Learned estimates of DFT results for materials that may not exist (not first-principles results).

We ran ML-r2SCAN+rVV10 on Rb8Tc3WI20F4 (I4mm) and found that its mean electron mass is 10.8 m_e.

We ran ML-r2SCAN+rVV10 on Fr5PuO6 (C2/m) and found that its mean electron mass is 18.0 m_e.

We ran ML-r2SCAN on KNb13O33 (C2/m) and found that its mean electron mass is 0.92 m_e.

When Tl4WF7 (C2/m) is calculated with ML-r2SCAN+U, the mean electron mass is 0.60 m_e.

We ran ML-r2SCAN+U on V2MoAs2S2O14 (C2) and found that its mean electron mass is 13.6 m_e.

We ran ML-r2SCAN on Sr3Th2ZrO12 (Immm) and found that its mean electron mass is 1.75 m_e.

We ran ML-r2SCAN+rVV10 on As6P9H15C5O5 (Pban) and found that its mean electron mass is 1.49 m_e.

When Sn2CoBr6 (C2/m) is calculated with ML-r2SCAN+U+rVV10, the mean electron mass is 6.1 m_e.

When Li2HfVBr9 (P2) is calculated with ML-r2SCAN+rVV10, the mean electron mass is 11.5 m_e.

We ran ML-r2SCAN+U+rVV10 on Co3CrO8 (C2/m) and found that its mean electron mass is 5.1 m_e.

We ran ML-r2SCAN+U on Fr2MnF6 (Fm-3m) and found that its mean electron mass is 9.7 m_e.

We ran ML-r2SCAN+U on AcClF2 (Cmcm) and found that its mean electron mass is 0.54 m_e.

When Sb6H8Cl2CuN2 (C2/m) is calculated with ML-r2SCAN+rVV10, the mean electron mass is 0.51 m_e.

We ran ML-r2SCAN on Rb2Ge3PbS2O14 (P1) and found that its mean electron mass is 1.35 m_e.

We ran ML-r2SCAN+rVV10 on KMgH3 (Pm-3m) and found that its mean electron mass is 0.37 m_e.

When RbCd3Br7·4H2O (P2_1/m) is calculated with ML-r2SCAN+rVV10, the mean electron mass is 0.36 m_e.